| crystal | space group | functional | E_form [eV per atom] |
|---|---|---|---|
| Sr2LaTa3O11 (strontium lanthanum tantalum oxide) | Pn-3 | ML-PBE0 | -3.21 |